Compound  Space group  Case  Theory  Remark  Result
ordered Ba0.25Sr0.75F2  Pm-3m, No. 221  vanadium-for-Sr substitution  ML-r2SCAN with HSE06 band edges  further charges may be stable  (0/+) level relative to the valence band maximum 5.79 eV
GaSb(100) (F-43m)/Al2O3(01-12) (R-3c) heterostructure  -  -  ML-r2SCAN+rVV10 with HSE06 band edges  -  VBO (film relative to the substrate) 4.64 eV
CaScAs  I4/mmm, No. 139  -  ML-r2SCAN+rVV10  -  predicted VBM–CBM gap 0.00 eV
amorphous Ta61C32N7 (3.109 g/cm3)  -  -  ML-r2SCAN+rVV10  a learned potential made the glass  tensile modulus 423 GPa
MgGa4As4S  R3m, No. 160  S_As center, in the growth that favours it most  ML-r2SCAN with HSE06 band edges  further charges may be stable  defect formation energy E^f for a mid-gap Fermi level 0.41 eV
TiSb2(110) (I4/mcm)/PbF2(111) (Fm-3m) interface  -  -  ML-r2SCAN+rVV10 with HSE06 band edges  this method failed a lab check  electron injection barrier 1.63 eV
Ag2Zr(PO4)2  P-3  -  ML-r2SCAN  -  E_form -2.25 eV/atom
β-(AlxGa1−x)2O3 (x = 0.375)/β-Al0.75In0.5Ga0.75O3 heterojunction, strained to β-Al0.5In0.25Ga1.25O3 (−201)  -  -  an ML model of a dielectric-dependent hybrid+SOC  this method failed a lab check  CBO (second layer relative to the first layer) -0.31 eV
Pd2MnAl (110)  Cmc2_1, No. 36  -  ML-r2SCAN  -  electron work function 4.28 eV
Sc6Cu7Al16  Fm-3m, No. 225  -  ML-r2SCAN  without LO-TO splitting  highest-frequency Γ mode without LO–TO splitting 388 cm⁻¹
P3H8C16N2O2F7  P-1  -  ML-r2SCAN+rVV10  -  hole effective mass m_h* 8.2 mₑ
Er5Ga3 in contact with InAlAs2(110)  -  -  ML-r2SCAN  -  interfacial energy γ -1.21 J m⁻²
ScAgZnIn (110)  F-43m, No. 216  -  ML-r2SCAN  -  E_surf 1.08 J m⁻²
Nb5Si3 in contact with GaP(110)  -  -  ML-r2SCAN with HSE06 band edges  this method failed a lab check  electron injection barrier 1.12 eV
SrC4O4·3H2O  P-1, No. 2  -  ML-r2SCAN+rVV10  without LO-TO splitting  highest-frequency Γ mode without LO–TO splitting 3740 cm⁻¹
Ba2TiO4(10-1) (P2_1/c)/ZnPtF6(01-12) (R-3) heterostructure, fit 2  -  -  ML-r2SCAN+rVV10 with HSE06 band edges  -  VBO (film relative to the substrate) 1.64 eV